However they are worded, all statements below give machine-learned estimates of the named method's results, not calculations or measurements. Some random noise has been added.

For reference, the surrogate HSE06 binding energy for B at a site normally held by Ca in the first coordination shell of substitutional Br on the F site in fluorite CaF2 (remark: all defects neutral) is 0.9 eV.
The entry for the 1NN complex of one Mn atom in an interstitial position with substitutional Mn on the Si site in SiGe records the surrogate HSE06 pair dissociation energy (energy needed to split the neutral pair into isolated neutral defects) as 2.37 eV.
For reference, the surrogate r2SCAN+rVV10 relaxed separation work for an interface holding F at a coverage of 1.67 ML between Tl(0001) and lithium niobate-type LiTaO3(10-10) (remark: this method failed a lab check: a work of adhesion's change between two substrates) is 1.0 J/m².
Within surrogate r2SCAN, the segregation energy (minimum dopant energy over interface sites minus its energy within the semiconductor) for N substituting for Ge placed at the Mo3Ge-on-Ge(001) interface (remark: an idealized interface) comes to about -1.9 eV.
The surrogate HSE06 data give the pair dissociation energy (energy needed to split the neutral pair into isolated neutral defects) for the first-neighbour pair formed by Se occupying one P site and an interstitial Au atom in zinc-blende InP as about 0.5 eV.
In the surrogate HSE06 description of the V_Ga defect with an interstitial Co atom as its nearest neighbour in zinc-blende GaAs, the complex binding energy (sum of the two neutral formation energies minus that of the neutral pair) is 4.1 eV.
For Mo at a site normally held by Hf in the first coordination shell of the C interstitial in HfO2 (P21/c), surrogate HSE06 gives the neutral complex binding energy as about 1.4 eV.
This section concerns Mg(0001) on anti-rutile-type Ti2N(111) with N at an areal density of 11.7 nm^-2 trapped beneath the film (remark: this method has passed no lab check, and failed one on pairs that react), whose work of separation in surrogate r2SCAN+rVV10 is about 1.56 J/m2.
